All values below are estimates from a machine-learned model of what the named method would give, not calculations or measurements. Some random noise has been added.

For a cluster of two N and one As substituted next to a vacancy in Ge (remark: all defects neutral), we find the ML-estimated HSE06 cumulative binding energy to be about 4.9 eV.
Density functional theory with ML-estimated r2SCAN puts the impurity-modified work of separation for the CoAl(110)/tungsten carbide-type TaN(10-10) boundary decorated with C at 11.9 atoms per nm² (remark: not checked against measurements) at about 0.5 J/m².
The value we adopt for the ML-estimated r2SCAN interfacial segregation energy (energy at the preferred interface site, taking the semiconductor interior as zero) of an interface between V5Si3 and SiGe(110) containing an extra N atom between lattice sites (remark: an idealized interface) is -1.7 eV.
The ML-estimated r2SCAN+rVV10 prediction for the relaxed separation energy per unit area of B-ended aluminium diboride-type NbB2(0001) covered first with Cl at a dose of 1.0e15 cm^-2 and then with CuAu(101) (remark: this method has passed no lab check, and failed one on pairs that react) is 1.1 J/m².
The entry for Tl(0001) deposited over S at 3.0 atoms per nm² on Ti-ended Ti2AlN(0001) (211 MAX structure) (remark: this method has passed no lab check, and failed one on pairs that react) records the ML-estimated r2SCAN+rVV10 relaxed interfacial work of separation as 1.5 J/m².
The table lists the ML-estimated HSE06 pair stabilization energy (energy saved by combining two neutral defects into a neutral complex) for the 1NN complex of one N atom in an interstitial position with one As atom in place of a host Si atom in SiGe (F-43m) as 1.0 eV.
Next is Si (Fd-3m) containing a single Cr interstitial attached to a vacancy whose nearest neighbours include two Sb (remark: all defects neutral), where ML-estimated HSE06 puts the binding energy of the added interstitial at 2.6 eV.
The interfacial dopant segregation energy for a single S atom replacing Si at the interface of Ir2Si on Si(110) (remark: an idealized interface), according to ML-estimated r2SCAN, is -2.2 eV.
Here the pair dissociation energy (energy needed to split the neutral pair into isolated neutral defects) for a defect pair in WSe2 (P63/mmc) with Cl on the Se sublattice next to a single Ni interstitial is given by ML-estimated HSE06 as about 0.1 eV.
For Au(001)/Nb2C(01-12) (anti-CdI2 structure) with a sheet density of 4.3e14 Mn atoms per cm² between film and substrate (remark: this method has passed no lab check, and failed one on pairs that react), the ML-estimated r2SCAN+rVV10 relaxed work of separation (impurity left on the energetically preferred surface) is 3.8 J/m².
The binding energy (neutral pair relative to its separate neutral parts, positive if bound) that ML-estimated HSE06 assigns to the Zr_i defect directly beside Bi at a site normally held by W in WSe2 (P63/mmc) is 1.79 eV.
Estimated interfacial dopant segregation energy for the ZrGe2 (C49)/Ge(111) interface with the Mo_i defect (remark: an idealized interface) (ML-estimated r2SCAN): -2.72 eV.
For the relaxed film-substrate work of separation of CaF2(111) (fluorite structure) covered first with N at a coverage of 1/4 ML and then with TiAl(101) (remark: this method failed a lab check: a work of adhesion's change between two substrates), ML-estimated r2SCAN+rVV10 yields 0.5 J/m2.
If you need the segregation energy (energy change on moving the dopant from inside the semiconductor to its most stable interface site) for a single Nb interstitial at the Si(001) face beneath a layer of BaSi6 (relaxed from COD 8103027) (remark: an idealized interface), ML-estimated r2SCAN gives -1.2 eV.
The predicted neutral binding energy (referenced to the two isolated neutral defects, positive if pairing is favoured) for the nearest-neighbour pair of Te occupying one O site and a single O vacancy in tetragonal SrTiO3, using ML-estimated HSE06, is 1.2 eV.
Going by ML-estimated HSE06, the binding energy (energy released when two neutral defects form a neutral pair) for substitutional Be on the Ga site and interstitial Au on neighbouring sites in wurtzite GaN should be 2.8 eV.
The neutral binding energy (referenced to the two isolated neutral defects, positive if pairing is favoured) that ML-estimated HSE06 assigns to Mn at an interstitial site and an interstitial Cl atom in adjacent positions in the rock-salt MgO lattice is 6.8 eV.
Estimated total cluster binding energy for the P3SV complex in germanium (remark: all defects neutral) (ML-estimated HSE06): 6.33 eV.
